ML estimates:

crystal; space group; method; result
tetragonal RbKAgTeBr; No. 123; ML-DFT-r2SCAN; r2SCAN electronic dielectric constant 4.43
triclinic Sr8Al8SiGe7N24; No. 1; ML-DFT-HSE06; ion-clamped dielectric constant 4.52
rhombohedral SrCa2(PO4)2; No. 166; ML-DFT-HSE06; ion-clamped dielectric constant 2.93
CsY(SeO4)2; I-4; ML-DFT-r2SCAN; ion-clamped dielectric constant 3.20
Ca3Ga2Ge4O14; C2; ML-DFT-r2SCAN; r2SCAN electronic dielectric constant 3.32
monoclinic Ba(ClO3)2·H2O; No. 15; ML-DFT-r2SCAN; ion-clamped dielectric constant 2.61
triclinic SrAg2S2; No. 2; ML-DFT-r2SCAN; ion-clamped dielectric constant 6.36
triclinic MgAl5Ga3SiP10; No. 2; ML-r2SCAN and r2SCAN+rVV10; ion-clamped dielectric constant 8.1
LiMg2Sc4AlHg3Se13; F-43m; ML-r2SCANh; ion-clamped dielectric constant 6.82
orthorhombic SiTeO; No. 61; ML-DFT-r2SCAN; ion-clamped dielectric constant 4.71
orthorhombic Ca2Mo2(CN2)N2; No. 62; ML-DFT-HSE06; ion-clamped dielectric constant 7.87
PbSbSe2F; P21; ML-DFT-r2SCAN; r2SCAN electronic dielectric constant 9.3
orthorhombic Rb3SrUBr9; No. 38; ML-r2SCAN and r2SCAN+rVV10; ion-clamped dielectric constant 2.91
trigonal ZnCO3; No. 162; ML-DFT-r2SCAN; ion-clamped dielectric constant 3.28
rhombohedral ZnY2SnO6; No. 146; ML-DFT-HSE06; ion-clamped dielectric constant 3.81
orthorhombic NiGa(SO4)2; No. 72; ML-DFT-r2SCAN; ion-clamped dielectric constant 3.08
Ag3Ba2TaN4; C2/c; ML-DFT-HSE06; ion-clamped dielectric constant 6.32
orthorhombic metaboric acid (BO(OH)); -; ML-DFT-HSE06; ion-clamped dielectric constant 2.35
KBa2NaSb2O13; P-1; ML-DFT-r2SCAN; r2SCAN electronic dielectric constant 2.88
monoclinic Tl3K3Sm4O9; No. 10; ML-DFT-HSE06; ion-clamped dielectric constant 4.36
rhombohedral GdCr(BO3)2; No. 148; ML-DFT-HSE06; ion-clamped dielectric constant 3.56
SiGePdAu2Se6; I41/amd; ML-DFT-HSE06; ion-clamped dielectric constant 8.01
cubic Sr2HfZrO6; No. 225; ML-DFT-HSE06; ion-clamped dielectric constant 3.91
N2CoSnO6; P-6m2; ML-r2SCAN+U and HSE06; ion-clamped dielectric constant 3.37